# ML estimates for possibly hypothetical materials (not calculations)

We ran ML-r²SCAN+rVV10 with HSE06 band edges on trigonal La2O3(01-11) with a MnAl(201) overlayer (remark: this method failed a lab check) and found that its electron Schottky barrier is 1.5 eV.

We ran ML-r2SCAN on KInSe2O8 (space group C2/m) and found that its ε_inf is 2.7.

When CaNi2As2 (space group I4/mmm) is calculated with ML-r2SCAN (remark: without LO-TO splitting), the ω_max(Γ) is 253 cm-1.

We ran ML-r²SCAN+rVV10 on the (110) surface of Y3TbTe6 (space group Cmc21) (remark: 4f levels left out) and found that its VBM depth below vacuum is 5.3 eV.

We ran ML-r2SCAN on SrSn2O3 (space group Amm2) (at 300 K) and found that its isotope-pure lattice thermal conductivity (LTC) is 4 W/(m K).

When V2O5 (space group P4/n) is calculated with ML-r2SCAN, the predicted band gap is 1.6 eV.

We ran ML-r²SCAN with HSE06 band edges on the Si(100)–MoNi4 interface, with interfacial Be (remark: this method failed a lab check) and found that its electron Schottky barrier is 0.6 eV.

We ran ML-r2SCAN on the (001) surface of RaPd2O3 (space group I41/amd) (from the bulk band edges) and found that its VBM depth below vacuum is 3.4 eV.